# Values estimated by a neural network for possibly hypothetical materials (not first-principles results)

ML-r2SCAN+rVV10 predicts that a neutral S vacancy in CsKS in Pnma (S-rich) has a defect formation energy of 4.82 eV. ML-r2SCAN meta-GGA predicts that AgLa2LiSe4 in P2/m has a mean electron mass of 0.66 m_e.